Machine-learning estimates, not calculations

- cubic BAs, nearest-neighbor pair of a F atom at an interstitial site and a Be atom occupying a B site: ML-predicted HSE06 (remark: shallow levels aren't counted) 0/-2 thermodynamic level below the CBM 0.73 eV
- C-type Sc2O3, nearest-neighbor pair of an extra, interstitial C atom and N at an O site: ML-estimated HSE06 (remark: shallow levels aren't counted) ε(+3/+1) referenced to the valence band edge 2.79 eV
- hexagonal La2O3, B_La substitution paired with a hydrogen interstitial: estimated HSE06 (remark: shallow levels aren't counted) position of the +3/+2 level above the VBM 0.34 eV
- germanium, substitutional Cu on the Ge sublattice diffusing with a Ge vacancy in the +2 charge state: estimated HSE06 migration barrier 1.04 eV
- beta-Ga2O3, 1NN complex of the Cl_i defect with the Li interstitial: ML-estimated HSE06 (remark: shallow levels aren't counted) transition level above valence band (+2/+1) 2.4 eV
- 4H-SiC, one Cu atom in place of a host Si atom next to the S-on-C substitution: ML-predicted HSE06 (remark: shallow levels aren't counted) position of the 0/-1 level above the VBM 1.7 eV
- bixbyite In2O3 [Ia-3], N on O's site next to interstitial Cr: ML-HSE06 defect-pair binding energy for N_O(+3) + Cr_i(+3) → N_O–Cr_i(+6) -2.2 eV
- wurtzite AlN, Sn on Al's site next to Zr on Al's site: ML-HSE06 binding energy (positive if they attract) (Fermi level at the valence band's top) -0.55 eV
- m-ZrO2, P-on-Zr substitution with substitutional C on the Zr site as its nearest neighbour: ML-HSE06 defect-pair binding energy for C_Zr(+1) + P_Zr(+1) → C_Zr–P_Zr(+2) 1.16 eV
- C [Fd-3m], interstitial Te in the +2 charge state, diamond-cubic: estimated r2SCAN migration barrier 5.81 eV
- ZnTe, 0 state of interstitial Co atoms, zinc-blende: ML-r2SCAN activation energy for migration 0.29 eV
- zircon, ZrSiO4, Ti on Zr's site next to interstitial Mn: surrogate HSE06 (remark: shallow levels aren't counted) (-1/-2) level measured from the valence band maximum 5.91 eV